Estimates, from a fitted model

The ML-estimated second-order elastic constant C12 of Na₇Cl₃O₂ (space group I4/mmm) is 18 gigapascals (room temperature).
So the ML-estimated formation enthalpy of Hg₁₀CdSeCl₄O₁₁ is -0.65 eV atom⁻¹.
AgBr0.6H0.4 — ML-estimated band gap: 2.29 electronvolts
The ML-estimated Debye temperature Θ_D of Fe₀.₃Ni₂.₇P is 350 kelvin (room temperature).